1. triclinic Sr2Ni4AgGe3 (strontium nickel silver germanide) (#2): ML-DFT-r2SCAN volume-normalized absorption cross section of a small nanosphere in water (400–700 nm) 26.4 μm²/μm³
2. Ba2Ag3InGa4 (P1): ML-DFT-r2SCAN volume-normalized absorption cross section of a small nanosphere in water (400–700 nm) 21.3 μm²/μm³
3. hexagonal intermetallic CaPt5 (#191): ML-DFT-r2SCAN volume-normalized absorption cross section of a small nanosphere in water (400–700 nm) 15.7 μm²/μm³
4. orthorhombic Co2Hf4PSb (#31): ML-DFT-r2SCAN volume-normalized absorption cross section of a small nanosphere in water (400–700 nm) 13.6 μm²/μm³
5. orthorhombic YTi2Cu4Ge4 (yttrium titanium copper germanide) (#38): ML-DFT-r2SCAN volume-normalized absorption cross section of a small nanosphere in water (400–700 nm) 12.0 μm²/μm³
6. EuRu4Si6 (I-42m): ML-DFT-r2SCAN volume-normalized absorption cross section of a small nanosphere in water (400–700 nm) 8.81 μm²/μm³
7. monoclinic intermetallic Zn2Al4Sn (#12): ML-DFT-r2SCAN volume-normalized absorption cross section of a small nanosphere in water (400–700 nm) 3.27 μm²/μm³
8. orthorhombic Li8La7Ge10 (lithium lanthanum germanide) (#65): ML-DFT-r2SCAN volume-normalized absorption cross section of a small nanosphere in water (400–700 nm) 12.5 μm²/μm³